Machine-learning estimates, not calculations

Task: estimate the estimated HSE06 result for the first-neighbour pair formed by one P atom in place of a host Si atom and an extra Li atom between lattice sites in diamond cubic Si (Fd-3m).
Answer: Fermi-level-dependent binding energy at mid-gap -0.55 eV

Task: estimate the surrogate HSE06 result for the first-neighbour pair formed by substitutional P on the Ti site and Hf on the Ti sublattice in antiferrodistortive SrTiO3.
Answer: binding energy of the complex formed via Hf_Ti(0) + P_Ti(+1) → Hf_Ti–P_Ti(+1) -0.06 eV

Q: What does ML-HSE06 give for a single C atom replacing N directly beside substitutional Zr on the Si site in β-Si3N4?
A: The complex binding energy with E_F at mid-gap is -0.25 eV.

Task: estimate the ML-HSE06 result for Sr at a site normally held by Si next to the Mo_Zr substitutional defect in zircon-type ZrSiO4 (remark: shallow levels aren't counted).
Answer: transition level above valence band (-2/-3) 5.86 eV

Q: What does ML-estimated r2SCAN give for Sr in interstitial configuration in charge state +2 in HfZrO4 (Pc) (ordered ferroelectric)?
A: The migration enthalpy is 1.93 eV.

Q: What does estimated HSE06 give for the Ba_Mo-Se_S complex in 2H-MoS2 (P63/mmc)?
A: The binding energy associated with Ba_Mo(-1) + Se_S(0) → Ba_Mo–Se_S(-1) is 0.08 eV.

Q: What does ML-predicted HSE06 give for N on Si's site next to Sb on Si's site in SiGe, ordered as zinc blende (the real alloy is random)?
A: The binding energy (positive if they attract) (between neutral defects) is 0.99 eV.

Task: estimate the surrogate HSE06 result for interstitial Cu next to interstitial F in monoclinic HfO2 (remark: shallow levels aren't counted).
Answer: energy of the 0/-2 transition above the valence band top 5.06 eV